Machine-learning estimates, not calculations

At the estimated HSE06 level, the Te-on-O substitution paired with Fe on the Hf sublattice at nearest-neighbour distance in monoclinic HfO2 (remark: shallow levels aren't counted) shows a +4/+3 ionization level above the VBM of 1.09 eV.

According to surrogate HSE06, W on Zr's site next to interstitial N in monoclinic ZrO2 (remark: shallow levels aren't counted) has a -1/-2 thermodynamic level (from VBM) of 4.22 eV.

At the estimated HSE06 level, C occupying one N site immediately neighbouring the Mn-on-Al substitution in wurtzite AlN (remark: shallow levels aren't counted) shows a transition level above valence band (+5/+1) of 0.09 eV.

At the surrogate HSE06 level, Na at an interstitial site next to substitutional S on the C site in 3C-SiC (remark: shallow levels aren't counted) shows a thermodynamic charge transition level (+3/+1) from the valence band of 1.93 eV.

According to ML-HSE06, the N_O substitutional defect and In occupying one Hf site on neighbouring sites in Hf0.5Zr0.5O2 in hafnia's polar orthorhombic form, with Hf and Zr in alternate (001) planes (remark: shallow levels aren't counted) has a position of the +3/+2 level above the VBM of 1.49 eV.

At the ML-predicted HSE06 level, a Be_B substitution paired with hafnium in place of one boron atom in h-BN in P63/mmc (remark: shallow levels aren't counted) shows a ε(+1/0) above the valence band maximum of 0.38 eV.

At the surrogate HSE06 level, the Cr_i defect in the first coordination shell of the Li_i defect in alpha-quartz SiO2 in P3221 (remark: shallow levels aren't counted) shows a +2/+1 level, VBM-referenced of 3.39 eV.